Surrogate-model predictions

[surrogate r2SCAN+rVV10] Fm-3m NiO(100) on F-43m ZnSe(100): work of separation = 0.9 J/m²
[surrogate r2SCAN+rVV10] P63/mmc Hf(10-11) on R3m KBrO3(11-20) (remark: this method failed a lab check: work of separation): work of separation = 8.1 J/m²
[surrogate r2SCAN+rVV10] HoTl (100) [Pm-3m]/LiF (100) [Fm-3m] interface (remark: this method failed a lab check: work of separation): work of separation = 0.6 J/m²
[surrogate r2SCAN+rVV10] P63/mmc Pt2Si3(10-10) on Pm-3m Ti3AlC(100): work of separation = 2.8 J/m²
[surrogate r2SCAN+rVV10] HfO2 (101) [P42/nmc]/SrY2O4 (001) [Pnma] interface: work of separation = 1.8 J/m²
[surrogate r2SCAN+rVV10] R-3m PdCoO2(01-12) on R-3m CuAlO2(01-12) (remark: this method failed a lab check: work of separation): work of separation = 2.8 J/m²
[surrogate r2SCAN+rVV10] Cmcm CaAg(010) on Fm-3m LaH2(111): work of separation = 0.8 J/m²
[surrogate r2SCAN+rVV10] CaZrO3 (100) [Pnma]/PdS2 (001) [Pbca] interface: work of separation = 0.5 J/m²
[surrogate r2SCAN+rVV10] Pnma BaCeO3(010) on Pbca PdS2(001): work of separation = 0.7 J/m²
[surrogate r2SCAN+rVV10] CoB (001) [Pnma]/Ni (100) [Fm-3m] interface: work of separation = 4.5 J/m²
[surrogate r2SCAN+rVV10] P63/mmc Sr(10-11) on P63/mmc SrAgP(0001) (remark: this method failed a lab check: work of separation): work of separation = 1.7 J/m²
[surrogate r2SCAN+rVV10] Er (0001) [P63/mmc]/W2B (211) [I4/mcm] interface: work of separation = 4 J/m²